LaAgF4 [Pnma], (102) surface
functional: ML-r²SCAN
surface energy: 0.56 J/m²